# Machine-learning estimates for known or invented materials (not simulated directly)

| crystal | functional | remark | result |
|---|---|---|---|
| In₀.₀₆₂₅Al₀.₈₇₅Ga₀.₀₆₂₅Sb/InₓAl₁₋ₓAs (x = 0.6875) heterojunction (substrate: InAs(001)) | ML-HSE06 + spin-orbit coupling | this method failed a lab check | conduction band offset E_c(In₀.₆₈₇₅Al₀.₃₁₂₅As) − E_c(In₀.₀₆₂₅Al₀.₈₇₅Ga₀.₀₆₂₅Sb) -0.98 eV |
| InAs/AlAs₁₋ₓSbₓ (x = 0.9375) heterojunction (substrate: GaSb(001)) | ML-HSE06 + spin-orbit coupling | this method failed a lab check | conduction band offset E_c(AlAs₀.₀₆₂₅Sb₀.₉₃₇₅) − E_c(InAs) 1.40 eV |
| GaSb/AlP₁₋ₓSbₓ (x = 0.5625) heterojunction (substrate: In₀.₇₅Ga₀.₂₅As(001)) | ML-HSE06 + spin-orbit coupling | this method failed a lab check | conduction band offset E_c(AlP₀.₄₃₇₅Sb₀.₅₆₂₅) − E_c(GaSb) -0.21 eV |
| In₀.₇₅Ga₀.₂₅As₀.₇₅Sb₀.₂₅/InAs₁₋ₓPₓ (x = 0.3125) heterojunction (substrate: AlSb(001)) | ML-HSE06 + spin-orbit coupling | this method failed a lab check | conduction band offset E_c(InAs₀.₆₈₇₅P₀.₃₁₂₅) − E_c(In₀.₇₅Ga₀.₂₅As₀.₇₅Sb₀.₂₅) 0.07 eV |
| InₓGa₁₋ₓAs (x = 0.125)/InₓAl₁₋ₓP (x = 0.1875) heterojunction (substrate: In₀.₁₂₅Ga₀.₈₇₅As(001)) | ML-HSE06 + spin-orbit coupling | this method failed a lab check | conduction band offset E_c(In₀.₁₈₇₅Al₀.₈₁₂₅P) − E_c(In₀.₁₂₅Ga₀.₈₇₅As) 0.07 eV |
| InP/InₓGa₁₋ₓSb (x = 0.4375) heterojunction (substrate: InP(001)) | ML-HSE06 + spin-orbit coupling | this method failed a lab check | conduction band offset E_c(In₀.₄₃₇₅Ga₀.₅₆₂₅Sb) − E_c(InP) 0.31 eV |
| ZnTe/HgₓMg₁₋ₓSe (x = 0.25) heterojunction (substrate: GaSb(110)) | ML-HSE06 + spin-orbit coupling | this method failed a lab check | conduction band offset E_c(Hg₀.₂₅Mg₀.₇₅Se) − E_c(ZnTe) -1.07 eV |
| AlₓGa₁₋ₓSb (x = 0.5)/In₀.₂₅Ga₀.₇₅As₀.₂₅Sb₀.₇₅ heterojunction (substrate: InP(001)) | ML-HSE06 + spin-orbit coupling | this method failed a lab check | conduction band offset E_c(In₀.₂₅Ga₀.₇₅As₀.₂₅Sb₀.₇₅) − E_c(Al₀.₅Ga₀.₅Sb) -0.38 eV |
| AlP/Al0.0625Ga0.9375P on GaAs0.8125P0.1875(001) | ML-HSE06 + spin-orbit coupling | this method failed a lab check | conduction band offset E_c(Al₀.₀₆₂₅Ga₀.₉₃₇₅P) − E_c(AlP) 0.36 eV |
| MgTe/CdₓMg₁₋ₓTe (x = 0.75) heterojunction (substrate: CdSe₀.₈₁₂₅Te₀.₁₈₇₅(001)) | ML-HSE06 + spin-orbit coupling | this method failed a lab check | conduction band offset E_c(Cd₀.₇₅Mg₀.₂₅Te) − E_c(MgTe) -0.76 eV |
| In₀.₃₇₅Al₀.₆₂₅As₀.₆₈₇₅P₀.₃₁₂₅/AlP₁₋ₓSbₓ (x = 0.125) heterojunction (substrate: GaAs(110)) | ML-HSE06 + spin-orbit coupling | this method failed a lab check | conduction band offset E_c(AlP₀.₈₇₅Sb₀.₁₂₅) − E_c(In₀.₃₇₅Al₀.₆₂₅As₀.₆₈₇₅P₀.₃₁₂₅) -0.23 eV |
| In₀.₁₈₇₅Al₀.₆₈₇₅Ga₀.₁₂₅N/AlₓGa₁₋ₓN (x = 0.125) heterojunction (substrate: Mg₀.₀₆₂₅Zn₀.₉₃₇₅O(0001)) | ML-HSE06 + spin-orbit coupling | this method failed a lab check | conduction band offset E_c(Al₀.₁₂₅Ga₀.₈₇₅N) − E_c(In₀.₁₈₇₅Al₀.₆₈₇₅Ga₀.₁₂₅N) -0.16 eV |
| HgₓMg₁₋ₓSe (x = 0.625)/CdₓMg₁₋ₓS (x = 0.8125) heterojunction (substrate: InP(110)) | ML-HSE06 + spin-orbit coupling | this method failed a lab check | conduction band offset E_c(Cd₀.₈₁₂₅Mg₀.₁₈₇₅S) − E_c(Hg₀.₆₂₅Mg₀.₃₇₅Se) 0.60 eV |
| GaP/AlAs₁₋ₓPₓ (x = 0.375) heterojunction (substrate: Ge(110)) | ML-HSE06 + spin-orbit coupling | this method failed a lab check | conduction band offset E_c(AlAs₀.₆₂₅P₀.₃₇₅) − E_c(GaP) -0.13 eV |
| Si0.15625Ge0.84375/Si0.46875Ge0.53125 on Ge(001) | ML-HSE06 + spin-orbit coupling | this method failed a lab check | conduction band offset E_c(Si₀.₄₆₈₇₅Ge₀.₅₃₁₂₅) − E_c(Si₀.₁₅₆₂₅Ge₀.₈₄₃₇₅) -0.33 eV |
| InAs0.6875P0.3125/Zn0.5Cd0.5Se on InAs(001) | ML-HSE06 + spin-orbit coupling | this method failed a lab check | conduction band offset E_c(Zn₀.₅Cd₀.₅Se) − E_c(InAs₀.₆₈₇₅P₀.₃₁₂₅) 0.37 eV |